A fitted model's guesses for real and hypothetical materials

- SrAgP (strontium silver phosphide) in #194, oxygen dopant on a phosphorus site: ML-HSE (remark: further charges may be stable) E(0/+1) - E_VBM 0.27 eV
- InAlAs (In content 31.25%)/AlAsSb (Sb content 25%), strained to Hg₀.₁₂₅Mg₀.₈₇₅Se (001): ML-HSE06+SOC (remark: this method failed a lab check) band offset CBM(second layer) − CBM(first layer) -0.06 eV
- bilayer HfS2: ML-r2SCAN+rVV10 (remark: this method failed a lab check) ideal work of separation 0.273 J m-2
- RbLiAc2O4 in P1, interstitial O: ML-r2SCAN with HSE06 band edges (remark: further charges may be stable) E(0/+1) - E_VBM 0.54 eV
- WIr₃/InAlAs₂ (110) Schottky contact: ML-r2SCAN with HSE06 band edges (remark: this method failed a lab check) Φ_Bn 0.40 eV
- Sr₂AlPt₄Ge₃ (strontium aluminum platinum germanide) in #115: ML-r²SCAN formation enthalpy -0.91 eV atom⁻¹
- Cs₄CaMn₃F₁₂ (cesium calcium manganese fluoride) in #229: ML-r2SCAN+U effective mass of a hole (m*_h) 12.8 m_e
- BaNi₂(PO₄)₂ in #148: ML-r2SCAN+U (remark: without LO-TO splitting) ω_max(Γ) 1132 cm⁻¹
- ZnSe/AlAs, strained to GaAs (001): ML-HSE06+SOC (remark: this method failed a lab check) band offset VBM(first layer) − VBM(second layer) -0.45 eV
- BaZr₀.₇₅Ti₀.₂₅O₃/KTaO₃, strained to Ba₀.₅Pb₀.₅Zr₀.₅Sn₀.₅O₃ (001): an ML model of a dielectric-dependent hybrid+SOC (remark: this method failed a lab check) band offset VBM(first layer) − VBM(second layer) -0.24 eV
- SiC (110) (F4̄3m) deposited on Gd₂O₃ (110): ML-r2SCAN+rVV10 (remark: this method failed a lab check) work of separation W_sep 1.92 J m-2
- Ag₂BeSiTe₄ in #121: ML-r2SCAN+rVV10 κ_L (avg., isotopically pure, 300 K, r2SCAN-BTE) 1.85 W/m·K
- NaAcGa4S8 in Fddd, interstitial B, in the growth that favours it most: ML-r2SCAN with HSE06 band edges (remark: further charges may be stable) formation energy ΔE_f with the Fermi level at the center of the bandgap 2.26 eV
- NaBr (100) grown on CuAlS₂ (101): ML-r2SCAN+rVV10 with HSE06 band edges band offset VBM(film) − VBM(substrate) -2.03 eV
- InGa2P3 in Cc: ML-r2SCAN+rVV10 average electron effective mass 0.193 m_e
- Ca₂ThZrO₆ (calcium thorium zirconium oxide) in #123: ML-r²SCAN formation enthalpy -3.46 eV atom⁻¹
- CsGeF₅ in #74, vacant germanium site: ML-DD-RSH-CAM (remark: further charges may be stable) E(-1/0) - E_VBM 5.81 eV
- Ti in #194, single iron impurity atom: ML-r²SCAN solution energy referenced to the solute's elemental chemical potential 0.63 eV
- La₆SbTe₃Cr₂ in #12: ML-r2SCAN+rVV10 predicted E_g 0.00 eV
- Cs-Cd-Pb compound Cs₆CdPb₈ in #205: ML-HSE ε_∞ 8.4
- Nb2AlCrCo4Pt3Pb in I4/mmm, (105) surface: ML-r²SCAN γ_surf 1.73 J m-2
- SnLaAgSe₃ (tin lanthanum silver selenide) in #63: ML-HSE predicted E_g 1.72 eV
- Bi in R-3m, dilute Co solute: ML-r2SCAN+rVV10 solution energy referenced to the solute's elemental chemical potential 2.28 eV
- TaAl4CrNi7Ru in P4/nmm: ML-r²SCAN room-temperature resistivity 50 micro-ohm cm
- A15 Mo, single niobium impurity atom: ML-r²SCAN solution energy referenced to the solute's elemental chemical potential -0.07 eV
- SnLa₂Te₄ (tin lanthanum telluride) in #62: ML-r²SCAN compression modulus 32.7 GPa
- NdHf₃Zr₁₄P₇S₁₃ in #187: ML-r2SCAN+rVV10 formation enthalpy -1.78 eV atom⁻¹
- LiEuV₂Co₂P₅(201) surface in #115: ML-r²SCAN γ_surf 1.12 J m-2
- K2(SH)I in P21/m: ML-r2SCAN+rVV10 modulus of rigidity (G) 6.7 GPa
- Y₆GeSe₂S₃(100) surface in #12: ML-r²SCAN γ_surf 0.69 J m-2
- ZrSiS/single-layer PtS₂ contact: ML-r2SCAN+rVV10 with HSE06 band edges (remark: this method failed a lab check) Φ_Bn 0.72 eV